Surrogate-model predictions

{"compound": "Pmc21 InGaN2(100) [wurtzite (11-20)] on Fd-3m C(100)", "method": "surrogate r²SCAN+rVV10", "interface separation energy [J m-2]": 4.55}
{"compound": "IrO2(100)/PdAs2(100)", "method": "surrogate r²SCAN+rVV10", "interface separation energy [J m-2]": 2.14}
{"compound": "TiAl-terminated Ti3AlN(001) (antiperovskite structure) with a RuAl(110) overlayer", "method": "surrogate r²SCAN+rVV10", "remark": "this method has passed no lab check, and failed one on pairs that react", "work of interfacial separation per unit area [J m-2]": 4.02}
{"compound": "Fd-3m PrPt2(111) on R-3m Bi2Se3(0001)", "method": "surrogate r²SCAN+rVV10", "remark": "this method failed a lab check: work of separation", "interface separation energy [J m-2]": 1.81}
{"compound": "Ti5Al2C3(0001)/Ti(10-11)", "method": "surrogate r²SCAN+rVV10", "interface separation energy [J m-2]": 4.24}
{"compound": "CuS2(100)/NbRh3(100)", "method": "surrogate r²SCAN+rVV10", "interface separation energy [J m-2]": 3.12}
{"compound": "N-terminated Ta2N(11−21) (ε-Fe2N structure) with a Co(0001) overlayer", "method": "surrogate r²SCAN+rVV10", "remark": "this method has passed no lab check, and failed one on pairs that react", "work of interfacial separation per unit area [J m-2]": 3.13}
{"compound": "PdGe(101)/LaOS(110)", "method": "surrogate r²SCAN+rVV10", "remark": "this method failed a lab check: work of separation", "interface separation energy [J m-2]": 0.9}